A fitted model's guesses for possibly hypothetical materials (not calculations).

orthorhombic Ca2ZnZrS5 [Cmc2_1, No. 36] by ML-DFT-r2SCAN -> average volume per atom 21.4 A^3/atom